Predictions of a model fitted to DFT for real and hypothetical materials (not calculations)

Calculations on amorphous Ge21Te74Se5 (at.%) with ML-r2SCAN+rVV10 (remark: a learned potential made the glass) yield a density of 5.37 g/cm³.
With ML-r2SCAN+rVV10, we obtain for amorphous Sb53Bi7Si6As34 (remark: a learned potential made the glass) a density of 5.85 g/cm³.
With ML-r2SCAN+rVV10, we obtain for amorphous HfO2–Al2O3 (77.3 mol% HfO2, 22.7 mol% Al2O3) (remark: a learned potential made the glass) a density of 7.66 g/cm³.
With ML-r2SCAN+rVV10, we obtain for amorphous Sr39B18Se43 (at.%) (remark: a learned potential made the glass) a density of 4.19 g/cm³.
Calculations on amorphous Ag13Ge6Sb16Te65 (at.%) with ML-r2SCAN+rVV10 (remark: a learned potential made the glass) yield a density of 6.24 g/cm³.
Calculations on amorphous SiO2–B2O3–Al2O3 (75.8 mol% SiO2, 15.5 mol% B2O3, 8.7 mol% Al2O3) with ML-r2SCAN+rVV10 (remark: a learned potential made the glass) yield a density of 2.17 g/cm³.
Calculations on amorphous TiO2–ZnO–WO3–ZrO2 (50 mol% TiO2, 20 mol% ZnO, 16 mol% WO3, 14 mol% ZrO2) with ML-r2SCAN+rVV10 (remark: a learned potential made the glass) yield a density of 5.07 g/cm³.
With ML-r2SCAN+rVV10, we obtain for amorphous Ge12Te64Se24 (remark: a learned potential made the glass) a density of 5.25 g/cm³.
With ML-r2SCAN meta-GGA, we obtain for amorphous Fe59Hf17B24 (at.%) (remark: a learned potential made the glass) a density of 9.30 g/cm³.
Calculations on amorphous Al0.78Ba0.12La0.1O0.78N0.44 with ML-r2SCAN+rVV10 (remark: a learned potential made the glass) yield a density of 3.94 g/cm³.
Calculations on amorphous Ti66Au34 oxide with ML-r2SCAN+rVV10 (remark: a learned potential made the glass) yield a density of 5.96 g/cm³.
With ML-r2SCAN+rVV10, we obtain for amorphous In2O3–SiO2–WO3–Ga2O3 (44.3 mol% In2O3, 27.5 mol% SiO2, 19.8 mol% WO3, 8.4 mol% Ga2O3) (remark: a learned potential made the glass) a density of 5.95 g/cm³.
Calculations on amorphous Al0.56Ca0.3Sc0.14O0.54N0.54 with ML-r2SCAN+rVV10 (remark: a learned potential made the glass) yield a density of 3.08 g/cm³.
Calculations on amorphous Zr50La42Hf8 oxide with ML-r2SCAN+rVV10 (remark: a learned potential made the glass) yield a density of 6.12 g/cm³.
Calculations on amorphous Ta2O5–Bi2O3–TiO2–BaO (41.3 mol% Ta2O5, 17.5 mol% Bi2O3, 25.4 mol% TiO2, 15.9 mol% BaO) with ML-r2SCAN+rVV10 (remark: a learned potential made the glass) yield a density of 7.29 g/cm³.
With ML-r2SCAN+rVV10, we obtain for amorphous As17Ge26Se57 (remark: a learned potential made the glass) a density of 4.34 g/cm³.
With ML-r2SCAN+rVV10, we obtain for amorphous Ge32As19Te14Se35 (remark: a learned potential made the glass) a density of 4.75 g/cm³.
With ML-r2SCAN+rVV10, we obtain for amorphous SiO2–Al2O3–Sc2O3 (81 mol% SiO2, 10.1 mol% Al2O3, 8.9 mol% Sc2O3) (remark: a learned potential made the glass) a density of 2.54 g/cm³.
With ML-r2SCAN+rVV10, we obtain for amorphous Sn59Sb25Zn16 oxide (remark: a learned potential made the glass) a density of 6.32 g/cm³.
With ML-r2SCAN+rVV10, we obtain for amorphous ZrO2–SiO2–La2O3 (56.1 mol% ZrO2, 41.8 mol% SiO2, 2 mol% La2O3) (remark: a learned potential made the glass) a density of 4.19 g/cm³.
Calculations on amorphous Ag36Te26Se14S24 (at.%) with ML-r2SCAN+rVV10 (remark: a learned potential made the glass) yield a density of 6.24 g/cm³.
Calculations on amorphous P2O5–Y2O3 (87 mol% P2O5, 13 mol% Y2O3) with ML-r2SCAN+rVV10 (remark: a learned potential made the glass) yield a density of 2.80 g/cm³.
With ML-r2SCAN+rVV10, we obtain for amorphous Si92Ti5Li3 oxide (remark: a learned potential made the glass) a density of 2.26 g/cm³.
Calculations on amorphous Si13Te47S40 (at.%) with ML-r2SCAN+rVV10 (remark: a learned potential made the glass) yield a density of 4.01 g/cm³.